Surrogate-model predictions

beta-Si3N4 [P63/m], I on N's site next to Sn on Si's site; ML-predicted HSE06 hybrid DFT (remark: shallow levels aren't counted); charge-state transition level (2+/0) under the CBM 3.25 eV
cubic indium oxide, complex of a lanthanum-on-indium substitution and a boron-on-indium substitution; ML-predicted HSE06 hybrid DFT; binding energy (neutral pair from neutral constituents, energy released on pairing) 0.46 eV
alpha-Al2O3 [R-3c], As on Al's site next to interstitial vanadium (V, which isn't a vacancy); ML-HSE06 hybrid DFT; binding energy (As_Al⁻ + vanadiumᵢ⁺ → (As_Al-vanadiumᵢ)⁰, energy released on pairing) 2.42 eV
baddeleyite (zirconia), complex of a nickel-on-zirconium substitution and a nitrogen-on-oxygen substitution; ML-predicted HSE06 hybrid DFT (remark: shallow levels aren't counted); charge-state transition level (+/0) referenced to the VBM 2.46 eV